Surrogate-model predictions

surrogate r2SCAN+rVV10 gives Ti(0001) on YSi(010) (CrB structure) (remark: this method has passed no lab check, and failed one on pairs that react) a work of separation of 2.46 J/m².
surrogate r2SCAN+rVV10 gives P-3m1 Sc2C(0001) on F-43m GaN(111)A (remark: this method failed a lab check: work of separation) a work of separation of 4.39 J/m².
surrogate r2SCAN+rVV10 predicts that a tetragonal copper dialuminide (211)/tetragonal Nb3Si2(111) junction has a work of separation of 3.49 J/m².
surrogate r2SCAN+rVV10 predicts that C2/m TaSb2(001) on I41/amd LuVO4(110) (remark: this method failed a lab check: work of separation) has a work of separation of 1.65 J/m².
surrogate r2SCAN+rVV10 gives an orthorhombic nickel monoboride (010)/orthorhombic platinum digermanide (110) junction a work of separation of 1.76 J/m².
surrogate r2SCAN+rVV10 predicts that a cubic lead telluride (100)/cubic barium stannate (100) junction has a work of separation of 0.79 J/m².
surrogate r2SCAN+rVV10 gives a monoclinic Pt5Se4(001)/orthorhombic ZrGeTe4(010) junction (remark: this method failed a lab check: work of separation) a work of separation of 0.41 J/m².
surrogate r2SCAN+rVV10 gives a hexagonal nickel nitride (11-21)/cubic Cu3Au(110) junction a work of separation of 3.24 J/m².